Machine-learning estimates, not calculations

| compound | system | method | remark | charge-state transition level (3+/5+) referenced to the VBM [eV] |
|---|---|---|---|---|
| baddeleyite-type HfO2 | pair made of Nb incorporated on the Hf sublattice and a C interstitial defect | ML-estimated HSE | shallow levels aren't counted | 2.54 |